- SrBi2FeO6 [R3]: ML-r2SCAN+U zero-point energy correction 49 meV/atom
- Ca2La2Al3B3O14 [P2/c]: ML-r2SCAN+U c-axis electron effective mass 5 m_e
- Ga2S6Rh [Fm-3m]: ML-DFT-r2SCAN characteristic Debye temperature Θ 283 K
- InGaSb2S8 [P222]: ML-r2SCAN+rVV10 bandgap pressure coefficient αP 13 meV/GPa